Estimated by a model fitted to DFT

1. tetragonal Sr<sub>2</sub>ZnN<sub>2</sub>(001) on top of orthorhombic BaI<sub>2</sub>(100): estimated r2SCAN+rVV10 interfacial work of separation 0.33 J m-2
2. I4/m Ga2Te5(100) on P-31m SrSb2O6(10-11): estimated r2SCAN+rVV10 interfacial work of separation 0.38 J m-2
3. bcc Ra(100) on top of cubic BaSnO<sub>3</sub>(100): estimated r2SCAN+rVV10 (remark: this method failed a lab check: work of separation) interfacial work of separation 1.91 J m-2
4. hexagonal Co(0001) on top of MAX-phase Ti<sub>2</sub>GaN(0001): estimated r2SCAN+rVV10 interfacial work of separation 5.28 J m-2
5. orthorhombic SiSe<sub>2</sub>(110) on top of rhombohedral NaYS<sub>2</sub>(10-14): estimated r2SCAN+rVV10 interfacial work of separation 0.24 J m-2
6. cubic NiAl(111) on top of MAX-phase Ti<sub>2</sub>AlN(0001): estimated r2SCAN+rVV10 interfacial work of separation 4.63 J m-2
7. tetragonal SnO<sub>2</sub>(100) on top of cubic BaZrO<sub>3</sub>(100): estimated r2SCAN+rVV10 interfacial work of separation 0.82 J m-2
8. hexagonal C(0001) on top of AlB2-type ThNi<sub>2</sub>(0001): estimated r2SCAN+rVV10 interfacial work of separation 0.68 J m-2